Machine-learning estimates, not calculations

ML-r2SCAN run on O2Zr (P42/nmc, tetragonal), V_O-mediated C_O diffusion, tetragonal, charge state -2 finished: migration barrier = 2.79 eV
ML-estimated HSE06 run on ferroelectric orthorhombic HfO2, Mo_Hf-C_O pair (remark: shallow levels aren't counted) finished: E(4-/6-) - E_VBM = 5.75 eV